# Approximate values from a learned model for materials that may not exist (not simulated directly)

When CdZnMnF6 in P312 (at 300 K) is calculated with ML-r2SCAN+U, the median free path (heat carriers) is 18.1 nm.
When CdLaBiMgO6 in Pc (at 300 K) is calculated with ML-r2SCAN+U, the median free path (heat carriers) is 63 nm.
When Li<sub>3</sub>TiV<sub>2</sub>O<sub>6</sub> in P-1, triclinic (for T = 300 K) is calculated with ML-r2SCAN+U, the median free path (heat carriers) is 18.1 nm.
When Sr<sub>2</sub>TiS<sub>8</sub>O<sub>28</sub> in P2<sub>1</sub>/c, monoclinic (for T = 300 K) is calculated with ML-DFT (r2SCAN), the median free path (heat carriers) is 4.7 nm.
We ran ML-DFT (r2SCAN) on NiUGeS<sub>4</sub> in Imma, orthorhombic (for T = 300 K) and found that its median free path (heat carriers) is 35.5 nm.
When Sc<sub>4</sub>CdSi<sub>2</sub>O<sub>11</sub> in C2/c, monoclinic (for T = 300 K) is calculated with ML-DFT (r2SCAN), the median free path (heat carriers) is 15.3 nm.
When Cs<sub>5</sub>N<sub>2</sub>I<sub>12</sub> in Imm2, orthorhombic (for T = 300 K) is calculated with ML-r2SCAN+rVV10, the median free path (heat carriers) is 6.6 nm.
We ran ML-r2SCAN+rVV10 on Ho6ZnHg2S12 in Fd-3m (at 300 K) and found that its median free path (heat carriers) is 34.9 nm.
When NaCaP<sub>3</sub>O<sub>9</sub> in P-1, triclinic (for T = 300 K) is calculated with ML-DFT (r2SCAN), the median free path (heat carriers) is 8.2 nm.
When HfOS in P213 (at 300 K) is calculated with ML-DFT (r2SCAN), the median free path (heat carriers) is 54 nm.
We ran ML-r2SCAN+U on nickel pyrovanadate in P2<sub>1</sub>/c, monoclinic (for T = 300 K) and found that its median free path (heat carriers) is 63 nm.
We ran ML-DFT (r2SCAN) on SrCa<sub>2</sub>N<sub>2</sub> in Ibca, orthorhombic (for T = 300 K) and found that its median free path (heat carriers) is 16.1 nm.